Estimates, from a fitted model

ML-estimated energy of formation [eV/atom]:
ordered GaTe<sub>2.5</sub>S<sub>0.5</sub>W: -0.36
AlNb: -0.39
ClHo3O4: -3.7
bismuth monosulfide: -0.30
TcNa<sub>2</sub>Cl<sub>6</sub>: -1.5
tetragonal Ir<sub>3</sub>La<sub>5</sub> (space group No. 130): -0.65
AsZnH<sub>3</sub>O<sub>5</sub>: -1.4
Sr2PdO4: -2.1